Crystal  Theory  Remark  Work of interfacial separation [J m⁻²]
cubic ScS(100)/antifluorite Ir2P(100)  ML-r2SCAN+rVV10  this method failed a lab check  3.5
Pnnm RuP2(010) on P-4m2 InGaP2(001) [zincblende (100)]  ML-r2SCAN+rVV10  this method failed a lab check  1.4
cubic TiN(100)/monoclinic Nb2O5(100), coincidence cell 2  ML-r2SCAN+rVV10  this method failed a lab check  1.6
hexagonal NbSe2(0001)/L12 NbRh3(111)  ML-r2SCAN+rVV10  this method failed a lab check  2.2
cubic Ge(100)/rhombohedral Y6WO12(11-20)  ML-r2SCAN+rVV10  this method failed a lab check  1.2
fcc Pt(100)/tetragonal Co2B(101)  ML-r2SCAN+rVV10  this method failed a lab check  4.8
cubic KTaO3(100)/orthorhombic Sc2S3(001)  ML-r2SCAN+rVV10  this method failed a lab check  0.9
trigonal CaMg2Bi2(0001)/cubic SrSe(100)  ML-r2SCAN+rVV10  this method failed a lab check  0.7
cubic BaTe(100)/c-BN(110)  ML-r2SCAN+rVV10  this method failed a lab check  0.4
tetragonal AgYTe2(100)/cubic Ge(100)  ML-r2SCAN+rVV10  this method failed a lab check  1.0
δ-Ni2Si(101)/sillenite Bi12GeO20(100)  ML-r2SCAN+rVV10  this method failed a lab check  1.5
rhombohedral RbLuO2(0001)/hexagonal Mg3BN3(10-12)  ML-r2SCAN+rVV10  this method failed a lab check  0.3
orthorhombic TiGe2(111)/rhombohedral B6As(10-11), coincidence cell 2  ML-r2SCAN+rVV10  this method failed a lab check  2.4
rhombohedral CuGaO2(11-20)/orthorhombic PdP2O6(210)  ML-r2SCAN+rVV10  this method failed a lab check  1.3
tetragonal Zr9S2(101)/orthorhombic Ca2Ge(001)  ML-r2SCAN+rVV10  this method failed a lab check  1.9
cubic RuAl(100)/hexagonal AlN(11-20), coincidence cell 2  ML-r2SCAN+rVV10  this method failed a lab check  3.2
monoclinic NbSb2(10-1)/sillenite Bi12SiO20(100)  ML-r2SCAN+rVV10  this method failed a lab check  0.6
cubic BP(100)/trirutile MgSb2O6(001)  ML-r2SCAN+rVV10  this method failed a lab check  3.9
cubic NaCl(100)/tetragonal ScVO4(101)  ML-r2SCAN+rVV10  this method failed a lab check  0.5
P63mc AlN(10-10) on P212121 Ag2SiO3(010)  ML-r2SCAN+rVV10  this method failed a lab check  2.4
Fm-3m SrF2(110) on Fm-3m CaF2(111)  ML-r2SCAN+rVV10  this method failed a lab check  0.6
trigonal CaMg2Sb2(10-11)/rhombohedral Ba3W2O9(11-20)  ML-r2SCAN+rVV10  this method failed a lab check  0.7
hexagonal Pt2Si3(0001)/fcc Au(111), coincidence cell 2  ML-r2SCAN+rVV10  this method failed a lab check  2.4
Pm-3m YZn(100) on P63mc MgTe(11-20)  ML-r2SCAN+rVV10  this method failed a lab check  1.3
orthorhombic PtSi(100)/tetragonal TaTe4(100)  ML-r2SCAN+rVV10  this method failed a lab check  1.0
antifluorite Rh2P(100)/bcc Ta(110)  ML-r2SCAN+rVV10  this method failed a lab check  6.0
P4/nmm BaHCl(001) on Fm-3m Au(100), fit 4  ML-r2SCAN+rVV10  this method failed a lab check  0.6
cubic ScSb(100)/tetragonal ZrO2(001)  ML-r2SCAN+rVV10  this method failed a lab check  1.0
orthorhombic Mo2C(101)/tetragonal BaHfN2(001)  ML-r2SCAN+rVV10  this method failed a lab check  2.0
tetragonal Ti5Se4(100)/InSe(0001) (P63/mmc)  ML-r2SCAN+rVV10  this method failed a lab check  0.2
cubic PbTe(100)/tetragonal BaTiO3(210)  ML-r2SCAN+rVV10  this method failed a lab check  0.7
trigonal Hf2N2S(0001)/orthorhombic Zn2SnO4(100) [spinel (110)]  ML-r2SCAN+rVV10  this method failed a lab check  1.8